Estimates for ideal, clean interfaces

| Compound | Functional | Remark | Result |
|---|---|---|---|
| Ag2BaSnS4(010) deposited on AlAs(111)B | ML-predicted r2SCAN+rVV10 | - | separation work 1 J/m2 |
| P4/mmm TiAlN2(001) [rock salt (100)] on Fd-3m LuIr2(100) | ML-predicted r2SCAN+rVV10 | - | separation work 3 J/m2 |
| HfRu(110) deposited on hexagonal Co(10-11) | ML-predicted r2SCAN+rVV10 | - | separation work 4.6 J/m2 |
| WSe2(0001) deposited on InNbO4(010) | ML-predicted r2SCAN+rVV10 | - | separation work 0.4 J/m2 |
| TiB(101) deposited on AuBr(001) | ML-predicted r2SCAN+rVV10 | this method failed a lab check: work of separation | separation work 2.6 J/m2 |
| Ti(0001) on CaF2(110) (fluorite structure) | ML-predicted r2SCAN+rVV10 | this method failed a lab check: a work of adhesion's change between two substrates | ideal work of separation (W_sep) 1 J/m2 |
| LiTl(110) deposited on NdSb(100) | ML-predicted r2SCAN+rVV10 | - | separation work 0.8 J/m2 |
| P63/mmc YSF(10-10) on F-43m CdS(100) | ML-predicted r2SCAN+rVV10 | - | separation work 0.4 J/m2 |
| δ-NbN(100) deposited on CuAu3(100) | ML-predicted r2SCAN+rVV10 | - | separation work 2 J/m2 |
| Nb(110) deposited on ScGe(001) | ML-predicted r2SCAN+rVV10 | - | separation work 2.8 J/m2 |
| As(0001) deposited on Si(111) | ML-predicted r2SCAN+rVV10 | this method failed a lab check: work of separation | separation work 1.4 J/m2 |
| LaSn3(111) deposited on BaMg2As2(0001) | ML-predicted r2SCAN+rVV10 | this method failed a lab check: work of separation | separation work 0.8 J/m2 |
| Ag(110) deposited on CrB(010) | ML-predicted r2SCAN+rVV10 | - | separation work 2.8 J/m2 |
| Pd(111) deposited on Zr(10-10) | ML-predicted r2SCAN+rVV10 | - | separation work 5 J/m2 |
| Ni(111) on a Ni2Si(101) substrate | ML-predicted r2SCAN+rVV10 | this method has passed no lab check, and failed one on pairs that react | ideal work of separation (W_sep) 4.3 J/m2 |
| Bi2In4S9(001) deposited on cubic ZnS(110) | ML-predicted r2SCAN+rVV10 | - | separation work 0.8 J/m2 |
| P63/mmc Ru2B3(10-11) on P4/mmm TaRu(110) | ML-predicted r2SCAN+rVV10 | - | separation work 5.3 J/m2 |
| Fe(110) deposited on MnPS3(001) | ML-predicted r2SCAN+rVV10 | this method failed a lab check: work of separation | separation work 1.7 J/m2 |
| Bi2Ru2O7(110) deposited on BaSnO3(110) | ML-predicted r2SCAN+rVV10 | this method failed a lab check: work of separation | separation work 2.1 J/m2 |
| LaH2(111) deposited on BAs(110) | ML-predicted r2SCAN+rVV10 | this method failed a lab check: work of separation | separation work 1.7 J/m2 |
| Bi2TeO5(100) deposited on ZrS3(001) | ML-predicted r2SCAN+rVV10 | - | separation work 0.3 J/m2 |
| Pm-3m MgAu(110) on I-42d ZnCN2(110) | ML-predicted r2SCAN+rVV10 | this method failed a lab check: work of separation | separation work 0.9 J/m2 |
| ScSb(100) deposited on TaSi2(0001) | ML-predicted r2SCAN+rVV10 | - | separation work 2.1 J/m2 |
| P-62m Pd2Si(10-10) on Pnma NiGe(011) | ML-predicted r2SCAN+rVV10 | - | separation work 2.5 J/m2 |